Estimated by a model fitted to DFT

surrogate r2SCAN+rVV10 predicts that TiAlN₂(001) [rock salt (100)] with a CuSe₂(101) overlayer has a work of separation W_sep of 1.97 J m⁻².
surrogate r2SCAN+rVV10 gives Sn₂S₃(001) with a hexagonal Co(10-11) overlayer (remark: this method failed a lab check: work of separation) a work of separation W_sep of 2.02 J m⁻².
surrogate r2SCAN+rVV10 gives Li(110) deposited on CaCO₃(10−14) (remark: this method failed a lab check: a work of adhesion's change between two substrates) a work of separation W_sep of 0.73 J m⁻².
surrogate r2SCAN+rVV10 gives Se(10-10) with a Ba₃V₂O₈(0001) overlayer a work of separation W_sep of 0.37 J m⁻².
surrogate r2SCAN+rVV10 gives ZrPtGe(100) with a Mo₂B(001) overlayer a work of separation W_sep of 4.04 J m⁻².
surrogate r2SCAN+rVV10 gives Tl(10-10) with a TaTe₄(100) overlayer a work of separation W_sep of 0.65 J m⁻².
surrogate r2SCAN+rVV10 gives CuAu(101) on B-ended ZrB2(0001) (aluminium diboride structure) (remark: this method has passed no lab check, and failed one on pairs that react) a work of separation W_sep of 3.39 J m⁻².
surrogate r2SCAN+rVV10 predicts that Sr(0001) with a Cu₂GeTe₃(101) overlayer has a work of separation W_sep of 1.61 J m⁻².
surrogate r2SCAN+rVV10 gives SrS(100) with a Na₂PtO₂(001) overlayer a work of separation W_sep of 0.4 J m⁻².
surrogate r2SCAN+rVV10 predicts that CrB(111) with a PtSn(10-10) overlayer has a work of separation W_sep of 1.88 J m⁻².
surrogate r2SCAN+rVV10 predicts that Li₂Se(111) with a LaSeF(0001) overlayer has a work of separation W_sep of 0.65 J m⁻².
surrogate r2SCAN+rVV10 predicts that Im-3m W(100) on R-3m RbLaO2(0001) (remark: this method failed a lab check: work of separation) has a work of separation W_sep of 0.35 J m⁻².
surrogate r2SCAN+rVV10 gives Pm-3m ScRh3(100) on P63/mmc Dy(10-10) a work of separation W_sep of 4.22 J m⁻².
surrogate r2SCAN+rVV10 predicts that Al₂TiO₅(010) with a ZnSe(110) overlayer has a work of separation W_sep of 0.35 J m⁻².
surrogate r2SCAN+rVV10 predicts that AlGaAs₂(001) [zincblende (100)] with a NbRh₃(110) overlayer (remark: this method failed a lab check: work of separation) has a work of separation W_sep of 3.16 J m⁻².
surrogate r2SCAN+rVV10 predicts that CaIr₂P₂(0001) with a V₃B₂(100) overlayer (remark: this method failed a lab check: work of separation) has a work of separation W_sep of 4.11 J m⁻².